Q: What does ML-r2SCAN with HSE06's shift give for amorphous Ge59Se4Ti37 (remark: a learned potential made the glass; this method failed a lab check)?
A: The estimated Tauc optical gap is 2.00 eV.

Task: estimate the ML-r2SCAN with HSE06's shift result for amorphous 61HfO2–26MgO–7ZrO2–6SiO2 (mol%) (remark: a learned potential made the glass; this method failed a lab check).
Answer: estimated Tauc optical gap 5.57 eV

Q: What does ML-r2SCAN with HSE06's shift give for amorphous Hf65K22Si13 oxide (remark: a learned potential made the glass; this method failed a lab check)?
A: The estimated Tauc optical gap is 5.60 eV.

Task: estimate the ML-r2SCAN with HSE06's shift result for amorphous Zn0.74B0.26O0.637N0.328 (remark: a learned potential made the glass; this method failed a lab check).
Answer: estimated Tauc optical gap 2.70 eV

Task: estimate the ML-r2SCAN with HSE06's shift result for amorphous W62Si38 oxynitride with 50% N (remark: a learned potential made the glass; this method failed a lab check).
Answer: estimated Tauc optical gap 3.13 eV

Task: estimate the ML-r2SCAN with HSE06's shift result for amorphous Sb26Ge34Si13S27 (remark: a learned potential made the glass; this method failed a lab check).
Answer: estimated Tauc optical gap 0.54 eV

Task: estimate the ML-r2SCAN with HSE06's shift result for amorphous 72.6SiO2–27.4B2O3 (mol%) (remark: a learned potential made the glass; this method failed a lab check).
Answer: estimated Tauc optical gap 8.22 eV

Q: What does ML-r2SCAN with HSE06's shift give for amorphous 69.3HfO2–20.9Nb2O5–9.8Ga2O3 (mol%) (remark: a learned potential made the glass; this method failed a lab check)?
A: The estimated Tauc optical gap is 4.37 eV.